Neural-network predictions for known or invented materials

Calculations on CaMg2N2(10-11) (P-3m1) on MoSe2(0001) (P6_3/mmc) with ML-r²SCAN+rVV10 (remark: this method failed a lab check) yield a work of separation of 0.52 J/m².
With ML-r²SCAN+rVV10, we obtain for SrGa4(112) (I4/mmm) on ZnS(111)A (F-43m) (remark: this method failed a lab check) a work of separation of 0.97 J/m².
Calculations on ZrGeO4(001) (I4_1/a) on Si2CN4(100) (Aea2) with ML-r²SCAN+rVV10 (remark: this method failed a lab check) yield a work of separation of 1.57 J/m².
With ML-r²SCAN+rVV10, we obtain for Pt(100) (Fm-3m) on Ag2SiO3(001) (P2_12_12_1) (remark: this method failed a lab check) a work of separation of 2.07 J/m².
With ML-r²SCAN+rVV10, we obtain for Pb2O3(100) (P2_1/c) on Ca3WO6(001) (P2_1/c) (remark: this method failed a lab check) a work of separation of 1.07 J/m².
With ML-r²SCAN+rVV10, we obtain for ZrPtGe(100) (Pnma) on Pt3Te4(0001) (R-3m) (remark: this method failed a lab check) a work of separation of 2.21 J/m².
With ML-r²SCAN+rVV10, we obtain for Ca3WO6(10-1) (P2_1/c) on Ga2O3(100) (C2/m), coincidence cell 2 (remark: this method failed a lab check) a work of separation of 1.25 J/m².
Calculations on Im-3m Mo(110) on P63/mmc LiNbO2(0001) with ML-r²SCAN+rVV10 (remark: this method failed a lab check) yield a work of separation of 0.87 J/m².
Calculations on ZnAl2O4(110) (Fd-3m) on GaN(10-10) (P6_3mc) with ML-r²SCAN+rVV10 (remark: this method failed a lab check) yield a work of separation of 2.02 J/m².
With ML-r²SCAN+rVV10, we obtain for C2/m Ga2O3(100) on P4/nmm ZrSiS(001) (remark: this method failed a lab check) a work of separation of 0.42 J/m².
Calculations on Ta3N5(023) (Cmcm) on Ti2AlZr(0001) (P6_3/mmc) with ML-r²SCAN+rVV10 (remark: this method failed a lab check) yield a work of separation of 3.88 J/m².
Calculations on CaZn2P2(0001) (P-3m1) on Ca2GeO4(100) (Pnma) with ML-r²SCAN+rVV10 (remark: this method failed a lab check) yield a work of separation of 0.87 J/m².
With ML-r²SCAN+rVV10, we obtain for SiO2(001) (P4_12_12) on KTbS2(0001) (R-3m) (remark: this method failed a lab check) a work of separation of 0.95 J/m².
With ML-r²SCAN+rVV10, we obtain for LaN(100) (Fm-3m) on ScSi(010) (Cmcm) (remark: this method failed a lab check) a work of separation of 1.53 J/m².
Calculations on BaWO4(101) (I4_1/a) on NaLuS2(10-14) (R-3m), coincidence cell 2 with ML-r²SCAN+rVV10 (remark: this method failed a lab check) yield a work of separation of 0.60 J/m².
Calculations on Er(0001) (P6_3/mmc) on TiSi(210) (Pnma) with ML-r²SCAN+rVV10 (remark: this method failed a lab check) yield a work of separation of 2.92 J/m².